Machine-learning estimates, not calculations

formula	space group	case	theory	remark	result
3C-SiC	-	nearest-neighbour configuration of the Mn-on-C substitution and the B_Si substitutional defect	ML-estimated HSE06	-	binding energy (positive if they attract) (B_Si(-1) + Mn_C(0) → B_Si–Mn_C(-1)) 1.46 eV
θ-Al2O3	-	Y in place of one Al atom beside substitutional Hf on the Al sublattice	ML-predicted HSE06	-	binding energy for all-neutral constituents 0.33 eV
β-Si3N4	P63/m	Se on N's site next to a vacancy of N	estimated HSE06	shallow levels aren't counted	transition level above valence band (+1/0) 2.11 eV
anatase TiO2	I41/amd	F in place of one O atom paired with a Mg atom occupying a Ti site	estimated HSE06	-	E_B (neutral) 2.68 eV
tetragonal rutile SnO2	-	Mg-on-Sn substitution adjacent to the F_O substitutional defect	surrogate HSE06	-	binding energy with the Fermi level at the valence band's top 0.46 eV
β-gallium oxide	-	complex of a Cl substitutional on O and a vanadium interstitial defect	ML-DFT-HSE06	-	pair binding energy (Fermi level at the host's own trapped hole's level, > 0 is attractive) -1.12 eV
monoclinic HfO2	P21/c	first-neighbour pair formed by Hf at a site normally held by O and one H atom in an interstitial position	estimated HSE06	-	energy released by the reaction Hf_O(+4) + H_i(+1) → Hf_O–H_i(+5) -0.14 eV
A-type La2O3	-	N atom occupying an O site beside Mn at a La site	ML-predicted HSE06	shallow levels aren't counted	(+6/+5) level measured from the valence band maximum 0.64 eV
wurtzite GaN	-	single W atom replacing Ga and one Ta atom in place of a host Ga atom side by side	ML-predicted HSE06	shallow levels aren't counted	transition level above valence band (+1/0) 2.96 eV
Si	-	interstitially diffusing Sb carrying total charge +3, diamond-cubic	ML-predicted r2SCAN	-	migration enthalpy 1.53 eV
fluorite CaF2	-	sulfur atom occupying a fluorine site paired with substitutional titanium on the calcium sublattice	estimated HSE06	-	fixed-charge binding energy (q = +2) 1.4 eV
cubic Y2O3	Ia-3	single Ca atom replacing Y in the first coordination shell of the Sb-on-Y substitution	ML-predicted HSE06	-	stabilization energy of the pair in Ca_Y(-1) + Sb_Y(+2) → Ca_Y–Sb_Y(+1) 0.68 eV
α-Ge	-	nearest-neighbour pair of the Si_Ge substitutional defect and K at an interstitial site	ML-estimated HSE06	-	fixed-charge binding energy for Si_Ge(0) + K_i(+1) → Si_Ge–K_i(+1) 0.03 eV
monoclinic ZrO2	-	Sb occupying one Zr site and the Hf-on-Zr substitution side by side	surrogate HSE06	shallow levels aren't counted	thermodynamic +1/-1 level above the valence band 3.55 eV
wurtzite AlN	P63mc	nearest-neighbour pair of Ca occupying one Al site and a single Na interstitial	ML-estimated HSE06	shallow levels aren't counted	ε(+2/+1) above the valence band maximum 0.06 eV
cubic Sc2O3	Ia-3	sulfur on the oxygen site paired with a potassium interstitial	ML-predicted HSE06	-	binding energy of the pair in charge state +1 0.2 eV